Estimated by a model fitted to DFT

Calculations on Pd(001)/RuB2(110) (ruthenium diboride type) with estimated r²SCAN+rVV10 (remark: this method has passed no lab check, and failed one on pairs that react) yield a work of separation (WoS) of 4.33 J m-2. With estimated r²SCAN+rVV10, we obtain for Ba(110)/HfO2(100) (polar orthorhombic hafnia structure) (remark: this method failed a lab check: a work of adhesion's change between two substrates) a work of separation (WoS) of 1.3 J m-2. Calculations on Pnma Sr2Sn(100) on Pnma SrCO3(101) with estimated r²SCAN+rVV10 yield a work of interfacial separation of 1.13 J m-2. Calculations on a MgPd(100)/Pt2Ge(10-10) junction with estimated r²SCAN+rVV10 yield a work of interfacial separation of 3.25 J m-2. Calculations on a LuMg(100)/NbSi2(10-11) junction with estimated r²SCAN+rVV10 yield a work of interfacial separation of 3.67 J m-2. Calculations on Ag(001)/VSi-ended V3Si(001) (A15 type) with estimated r²SCAN+rVV10 (remark: this method has passed no lab check, and failed one on pairs that react) yield a work of separation (WoS) of 2.58 J m-2. With estimated r²SCAN+rVV10, we obtain for a Hf3Si2(110)/Zr3O(10-11) junction a work of interfacial separation of 3.5 J m-2. With estimated r²SCAN+rVV10, we obtain for Tl(0001)/MoN-ended MoN(11−20) (δ-MoN type) (remark: this method has passed no lab check, and failed one on pairs that react) a work of separation (WoS) of 1.52 J m-2. With estimated r²SCAN+rVV10, we obtain for Cmcm ZrSi(001) on P4/mmm CoPt(001) a work of interfacial separation of 4.29 J m-2. Calculations on a VRh3(111)/NdZn(111) junction with estimated r²SCAN+rVV10 yield a work of interfacial separation of 3.46 J m-2. With estimated r²SCAN+rVV10, we obtain for R-3m Sb2Te3(0001) on P63/mmc MoTe2(0001) a work of interfacial separation of 0.27 J m-2. With estimated r²SCAN+rVV10, we obtain for R-3m Ti8C5(01-12) on Fm-3m CoO(100) (remark: this method failed a lab check: work of separation) a work of interfacial separation of 3.28 J m-2. With estimated r²SCAN+rVV10, we obtain for a Zr(10-11)/Ti3AlN(110) junction a work of interfacial separation of 4 J m-2. Calculations on a ZrSe3(001)/YScO3(100) junction with estimated r²SCAN+rVV10 yield a work of interfacial separation of 0.48 J m-2. With estimated r²SCAN+rVV10, we obtain for a Ru7B3(10-10)/wurtzite CuI(11-20) junction (remark: this method failed a lab check: work of separation) a work of interfacial separation of 1.59 J m-2. With estimated r²SCAN+rVV10, we obtain for a Lu2WO6(101)/NdAlO3(10-14) junction a work of interfacial separation of 2.37 J m-2.